# Estimates from a network trained on simulations for materials that may not exist

Compound	Symmetry	System	Method	Remark	Result
HfZr2Rh2Se3	R-3	-	ML-r²SCAN+rVV10	-	bulk modulus 104 GPa
orthorhombic PtGe2(110)/orthorhombic SrBi2Ta2O9(100) Schottky contact	-	-	ML-r²SCAN+rVV10 with HSE06 band edges	this method failed a lab check	electron barrier 0.58 eV
H dissolved in Cu at 500 K	-	-	ML-r2SCAN	-	free energy of segregation to grain boundaries -0.22 eV
orthorhombic intermetallic Mg3Rh2Pt3	Immm, no. 71	-	ML-r2SCAN	-	shear modulus 68 GPa
monoclinic Ta3Rh2PtIn2Sb	P2_1, no. 4	-	ML-r²SCANh	-	formation energy -0.50 eV/atom
Cu3Au(111) contact to single-layer MoTe2	-	-	ML-r²SCAN+rVV10 with HSE06 band edges	this method failed a lab check	electron barrier 0.54 eV
Hf2Fe2Co3Au2	P1	neutral Co vacancy, Co-rich	ML-r2SCAN	-	formation energy 1.09 eV
hexagonal Zr(0001) on a tetragonal Sr4As2O(101) substrate	-	-	ML-r²SCAN+rVV10	this method failed a lab check	work of separation 1.44 J/m²
orthorhombic BaH2At	Fmmm, no. 69	-	ML-HSE06	-	estimated band gap 3.71 eV
orthorhombic Na2NHSO3	Pccn, no. 56	-	ML-r2SCAN	-	mean electron effective mass 0.56 m_e
InNi21Ge2C	Cm	-	ML-r2SCAN	-	shear modulus 76 GPa
rhombohedral Sc4Al4Zn9Si3Pt4	R3m, no. 160	-	ML-r2SCAN	-	shear modulus 57 GPa
cubic Mo (molybdenum)	Im-3m, no. 229	dilute limit of Th doping	ML-r2SCAN	-	heat of solution from its element 2.04 eV
Zr3Ir deposited on diamond(001)	-	-	ML-r²SCAN with HSE06 band edges	this method failed a lab check	electron barrier 3.97 eV
tetragonal mercury strontium sulfide (Hg4SrS5)	I-4m2, no. 119	S_i defect, in the growth regime where the defect forms most readily	ML-r²SCAN with HSE06 band edges	further charges may be stable	formation energy with Fermi level in mid gap 0.77 eV
monoclinic intermetallic Pd6CuAg2	C2/m, no. 12	-	ML-r2SCAN	-	plasma frequency 4.43 eV
NaMg7TlHg6Pd3	P1	-	ML-r2SCAN	-	bulk modulus 57 GPa
film of cubic ZnS(111)A on As2Se3(201) (C2/m)	-	-	ML-r²SCAN+rVV10 with HSE06 band edges	-	valence offset (film less substrate) -0.22 eV
rhombohedral barium aluminum gallium phosphide (BaAlGa2P3)	R-3, no. 148	-	ML-r²SCAN+rVV10	-	mean electron effective mass 0.45 m_e
tetragonal Sr3As4P2Ru8	I4/mmm, no. 139	-	ML-r2SCAN	-	plasma frequency 3.39 eV
(103) tetragonal In5Ag5Te6Se4 surface	I-42d, no. 122	-	ML-r²SCAN+rVV10	-	surface energy 0.45 J/m2
tetragonal rubidium tin oxide (Rb2Sn2O3)	I4/m, no. 87	-	ML-HSE06	-	electronic permittivity 3.95
NaLa2NbO6	P21/c	-	ML-r²SCAN, quasi-harmonic to first order	-	mean linear thermal expansion at 300 K by r2SCAN 11.3 10⁻⁶/K
YSr on amorphous Al2O3 with 2 O/nm² between them	-	-	ML-r2SCAN	a learned potential made the glass	unrelaxed work of separation 3.14 J/m²